This document contains no calculations or measurements, only machine-learned estimates of what each named method would give. Some random noise has been added.

Within surrogate r2SCAN, the interfacial work of separation for a layer of Rh(111) on a substrate of Ni2B(101) (CuAl2 structure) with F at a dose of 2.4e14 cm^-2 sandwiched between them (remark: not checked against measurements) comes to 2.71 J/m².
The short answer is that the surrogate r2SCAN dopant segregation energy (positive if the dopant prefers the semiconductor interior to every interface site) for substitutional S on the Si site at the interface of Ti on Si(001) (remark: an idealized interface) is -2.5 eV.
The surrogate r2SCAN value of the segregation energy (best interface site versus semiconductor bulk, negative values favour pile-up) for the Be-on-Si substitution sitting between the PdGa5 film and the Si(110) surface (remark: an idealized interface) is about -1.92 eV.
For the segregation energy (best interface site versus semiconductor bulk, negative values favour pile-up) for Sn on a host lattice site at the Yb3Ge5 (AlB2 type with ordered vacancies)/Si(111) interface (remark: an idealized interface), the surrogate r2SCAN value is about -0.1 eV.
Applied to Ge on a host lattice site at the Si(110) face beneath a layer of GdSi (remark: an idealized interface), surrogate r2SCAN gives the segregation energy (final minus initial energy as the dopant leaves the semiconductor interior for the best interface site) as 0.09 eV.
The surrogate r2SCAN functional places the relaxed work of adhesion for an interface holding Ti at 9.9 atoms per nm² between Pt(111) and YF3(010) (β-YF3 structure) (remark: not checked against measurements) at 0.8 J/m2.
The surrogate r2SCAN+rVV10 impurity-modified work of separation for Pb(111) on Nb-ended aluminium diboride-type NbB2(0001) with an amount of F equivalent to 0.71 ML between them (remark: this method has passed no lab check, and failed one on pairs that react) is about 1.29 J/m².
With exchange and correlation described by surrogate r2SCAN, the interfacial work of separation (both surfaces relaxed, impurity retained by the one that binds it more strongly) for the Os(0001)/W-ended WC(0001) (tungsten carbide structure) junction incorporating 1.0e15 atoms/cm² of N (remark: not checked against measurements) is 2.86 J/m2.
If surrogate r2SCAN+rVV10 is used for Co(0001) deposited over O at 0.43 monolayer coverage on ScPO4(100) (zircon structure) (remark: this method failed a lab check: a work of adhesion's change between two substrates), the resulting work of adhesion (energy per area to part the interface into relaxed surfaces, leaving the impurity where the energy is lower) is 0.4 J/m².
Density functional theory with surrogate r2SCAN puts the segregation energy per atom (most stable interface position minus a position inside the semiconductor) for a single Mn interstitial at the amorphous SiO1.22N0.52/Si(001) interface (remark: an idealized interface; a learned potential made the glass) at 0.13 eV.
Checked the surrogate HSE06 pairing energy (isolated neutral defects minus neutral pair, positive if bound) for the 1NN complex of P at a site normally held by O with one Co atom in an interstitial position in bixbyite Sc2O3 and got 3.9 eV.
The surrogate HSE06 number for the defect-pair binding energy of one S atom in place of a host Te atom with the Ba-on-Cd substitution as its nearest neighbour in CdTe (remark: all defects neutral) is 0.9 eV.
For the 1NN complex of Zn at an interstitial site with one La atom in place of a host Si atom in silicon, the defect binding energy (pair and separate parts all uncharged, positive means bound) expected from surrogate HSE06 is 2.62 eV.
Note that the surrogate HSE06 binding energy (separated minus paired, all defects neutral) for substitutional Fe on the Si site and one Sr atom in place of a host Si atom on neighbouring sites in SiGe, ordered as zinc blende (the real alloy is random) is about 0.9 eV.
Within the surrogate r2SCAN approximation, the segregation energy (best interface site versus semiconductor bulk, negative values favour pile-up) for one Cu atom in an interstitial position at the junction of RhSi and SiGe(001) (remark: an idealized interface) takes the value -1.41 eV.
